Properties predicted by machine learning for real and hypothetical materials (not simulated directly):

When cubic TiFeZnLa [F-43m] is calculated with ML-r2SCAN meta-GGA, the plasma frequency is 3.8 eV.
We ran ML-HSE06 hybrid DFT on the O self-interstitial in trigonal barium zinc tantalate [P-3m1] (remark: further charges may be stable) and found that its transition level above valence band (+1/0) is 0.8 eV.
When monoclinic zirconium carbide [P2_1/c] is calculated with ML-r2SCAN meta-GGA, the bulk modulus is 221 GPa.
We ran ML-r2SCAN meta-GGA on Zn2Sb3(BF4)4F9 [P1] and found that its electronic permittivity by r2SCAN is 2.3.
When a GaP(110) [F-43m]/SrTiO3(100) [Pm-3m] stack, coincidence cell 4 is calculated with ML-r2SCAN+rVV10 with HSE06 band edges, the valence offset (film less substrate) is 2.2 eV.
We ran an ML model of a learned potential on amorphous Si–As–Te–S (6 at.% Si, 36 at.% As, 11 at.% Te and 47 at.% S) and found that its density is 3.3 g/cm³.
When a (001)-oriented surface of tetragonal TiPt5Sb [P4/mmm] is calculated with ML-r2SCAN meta-GGA, the work function is 4.9 eV.
We ran ML-r2SCAN+U+rVV10 and HSE06 on hexagonal KMgI3 [P6/mmm] and found that its electronic permittivity is 3.5.
When a-Fe0.84Mg0.13B0.03 is calculated with ML-r2SCAN meta-GGA (remark: a learned potential made the glass; the modulus is about 15% above a fully relaxed glass's), the Young's modulus is 118 GPa.
We ran ML-r2SCAN meta-GGA on monoclinic CuMnGaS3 [Cm] and found that its mean electron mass is 0.4 electron masses.
When monolayer phosphorene on AuAl2(111) is calculated with ML-r2SCAN+rVV10, the unrelaxed work of separation is 1.0 J/m².
We ran ML-r2SCAN+rVV10 on monoclinic C14H15N3 [Cc] and found that its mean electron mass is 6 electron masses.
We ran ML-r2SCAN meta-GGA on non-crystalline Si0.45La0.4B0.15O1.725 (remark: a learned potential made the glass) and found that its static dielectric constant is 12.
We ran ML-r2SCAN meta-GGA on RuO2 on In2AsP(110) and found that its interface energy is -2.0 J/m².
We ran ML-r2SCAN+rVV10 on a (102)-oriented surface of tetragonal LiMg2AlTe4 [I-42m] (from the bulk band edges) and found that its ionization potential is 6.0 eV.
We ran ML-r2SCAN meta-GGA on orthorhombic LaYGa11BN14 [Pmc2_1] and found that its electronic permittivity by r2SCAN is 5.9.